Estimated by a model fitted to DFT

Crystal  Functional  Remark  Work of separation [J m-2]
Al3Sc(111) on top of B-terminated TaB2(0001)  ML-predicted r2SCAN+rVV10  this method has passed no lab check, and failed one on pairs that react  2.82
Pd4S(001) on Ge(110)  ML-predicted r2SCAN+rVV10  this method failed a lab check: work of separation  3.28